compound  theory  remark  unrelaxed work of separation [J/m²]
a-HfSiO4 with a Ti overlayer, with 7 O/nm² at the interface  ML-r2SCAN meta-GGA  a learned potential made the glass  2.10
a-HfO2 with a Mo3Al overlayer  ML-r2SCAN meta-GGA  a learned potential made the glass  2.34